Within ML-HSE06, Ge3H6Br2Cu2N6 (space group P21/m) is found to have an estimated E_gap of 2.96 eV.

Within ML-DD-RSH-CAM with spin-orbit coupling, Sn3BeS4 (tin beryllium sulfide) (space group I-42m) is found to have an estimated E_gap of 1.09 eV.

BaCaGeSe4 (space group P21/m) was studied in ML-HSE06, where its estimated E_gap equals 2.37 eV.

CaY6MnSe11 (calcium yttrium manganese selenide) (space group P-1) was studied in ML-DD-r2SCANH with spin-orbit coupling, where its estimated E_gap equals 2.53 eV.

Within ML-HSE06, In2AlCrTe6 (indium aluminum chromium telluride) (space group Cc) is found to have an estimated E_gap of 0.86 eV.

Within ML-HSE06, Ra2Sr11GePbO16 (space group P212121) is found to have an estimated E_gap of 3.86 eV.

K2CrU2O7 (potassium chromium uranium oxide) (space group C2/m) was studied in ML-HSE06, where its estimated E_gap equals 2.76 eV.

Within ML-HSE06, LiBaBeO(BO3) (space group P31c) is found to have an estimated E_gap of 5.64 eV.

Within ML-HSE06, Lu2TaNbO8 (space group C2) is found to have an estimated E_gap of 5.06 eV.

Within ML-HSE06, Pb3CrF9·H2O (space group P-1) is found to have an estimated E_gap of 5.23 eV.

Within ML-HSE06, TlSbS3 (space group P21/c) is found to have an estimated E_gap of 2.12 eV.

Cd2Zn2NS2Br (space group P1) was studied in ML-HSE06, where its estimated E_gap equals 2.17 eV.

Ba4Sr12SbAs3P4O4 (space group Cmcm) was studied in ML-HSE06, where its estimated E_gap equals 1.54 eV.

Ba9CaGa4Bi4O25 (space group Pna21) was studied in ML-HSE06, where its estimated E_gap equals 1.64 eV.

Cs3Ce3GeS8 (space group Fmmm) was studied in ML-HSE06, where its estimated E_gap equals 2.10 eV.

Within ML-HSE06, K3Rb9Au4O8 (potassium rubidium gold oxide) (space group P42/mnm) is found to have an estimated E_gap of 2.77 eV.

Within ML-HSE06, CaTiIrO6 (calcium titanium iridium oxide) (space group P312) is found to have an estimated E_gap of 1.96 eV.

Within ML-HSE06, ScGaS3 (scandium gallium sulfide) (space group P61) is found to have an estimated E_gap of 2.90 eV.

Within ML-HSE06, Mg4MnFeN4 (magnesium manganese iron nitride) (space group C2/m) is found to have an estimated E_gap of 0.70 eV.

Sr5Ca4MgTe10 (strontium calcium magnesium telluride) (space group R-3m) was studied in ML-HSE06, where its estimated E_gap equals 2.36 eV.

Within ML-HSE06, Rb7Pu3MnCl21 (space group Imm2) is found to have an estimated E_gap of 1.94 eV.

Cs3KAu2As2 (cesium potassium gold arsenide) (space group Pm) was studied in ML-HSE06, where its estimated E_gap equals 1.45 eV.

ZnAlGeN3 (space group C222) was studied in ML-HSE06, where its estimated E_gap equals 3.66 eV.

Rb14Mn24Sb25P8 (space group C2/m) was studied in ML-HSE06, where its estimated E_gap equals 0.07 eV.